Every entry in this file is a machine-learned estimate of what the listed functional would return, not a calculated or measured result. Some random noise has been added.

Surrogate r2SCAN meta-GGA | a substitutional Sb atom at the interface of TaV2 on Si(110) (remark: an idealized interface) | best-site segregation energy | -1.0 eV
The surrogate r2SCAN meta-GGA value of the dopant segregation energy (best interface site relative to the semiconductor interior, negative if the interface is preferred) for the amorphous Sc0.6La0.4O1.5/Si(001) interface with a substitutional C atom (remark: an idealized interface; a learned potential made the glass) is -0.8 eV.
For one Ru atom in an interstitial position at the amorphous B0.9Hf0.1O1.55/Si(001) interface (remark: an idealized interface; a learned potential made the glass), we find the surrogate r2SCAN meta-GGA interfacial segregation energy to be about 0.4 eV.
Question: For interstitial Au where LaGe (relaxed from COD 7222537) meets Ge(110) (remark: an idealized interface), what is the segregation energy per dopant atom in surrogate r2SCAN meta-GGA? Answer: about -2.6 eV.
This section concerns an extra Na atom between lattice sites at the interface of Ti2AlN on Si(001) (remark: an idealized interface), whose solute segregation energy (energy with the dopant at its preferred interface site less that with it in the semiconductor) in surrogate r2SCAN meta-GGA is about -1.0 eV.
The surrogate r2SCAN meta-GGA data give the segregation energy (dopant energy at the best interface site minus that inside the semiconductor) for C on the Si sublattice sitting between the amorphous Ta0.7Ga0.3O2.2 film and the Si(001) surface (remark: an idealized interface; a learned potential made the glass) as about -1.2 eV.
For the Ni interstitial at the interface of Rh2Ge (Co2Si type) on Ge(111) (remark: an idealized interface), surrogate r2SCAN meta-GGA gives the segregation energy per atom (most stable interface position minus a position inside the semiconductor) as about -1.2 eV.
For one Co atom in an interstitial position at an interface site in the NiSi2/SiGe(001) stack (remark: an idealized interface), we find the surrogate r2SCAN meta-GGA interfacial segregation energy (energy at the preferred interface site, taking the semiconductor interior as zero) to be -2.5 eV.
For a system consisting of H at an interstitial site at an interface site in the Sc3In/Si(110) stack (remark: an idealized interface), the surrogate r2SCAN meta-GGA dopant segregation energy is -1.4 eV.
For an interstitial Al atom at the interface between Ca5Si3 and Ge(111) (remark: an idealized interface), the interface segregation energy (referenced to the dopant inside the semiconductor, negative if the best interface site attracts it) expected from surrogate r2SCAN meta-GGA is -2.1 eV.
